These calculated values have been blurred a little, so none is exact

approximate hybrid DFT (HSE06) predicts that migration of the W interstitial in θ-alumina (C2/m) (+2 charge state, unpaired electrons: 2) has an E_mig along [0 1 0] of 1.5 eV.